Output of a DFT surrogate for real and hypothetical materials

1. Ti3Mn13Fe14P4Ir2 (P21, No. 4): ML-r²SCAN spin polarization P of the electric current 23 %
2. La4GeSb (Pnma, No. 62): ML-r²SCAN atomisation energy per atom 4.58 eV/atom
3. K2AsSi (I-4c2, No. 120): ML-HSE predicted minimum direct band gap 1.39 eV
4. FrGe(CO3)F (P-6m2, No. 187): ML-r²SCAN hole effective mass along the c axis 2.20 m0